Calculated results with some random noise added

approximate HSE06 gives an iron atom occupying a gallium site paired with an indium atom occupying a gallium site in wurtzite GaN a binding energy (positive if they attract) (between neutral defects) of -0.17 eV.
approximate HSE06 predicts that one N atom in place of a host O atom with substitutional Ta on the Hf site as its nearest neighbour in HfZrO4 (Pc) (an ordered alloy) has a transition level above valence band (0/-1) of 5.3 eV.
approximate HSE06 predicts that N on the O site paired with Y replacing a Hf atom in baddeleyite-type HfO2 has a neutral complex dissociation energy of 1.55 eV.
approximate HSE06 gives a complex of substitutional fluorine on the oxygen sublattice and nitrogen in place of one oxygen atom in α-Al2O3 a binding energy (positive if they attract) (F_O(+1) + N_O(-1) → F_O–N_O(0)) of 0.8 eV.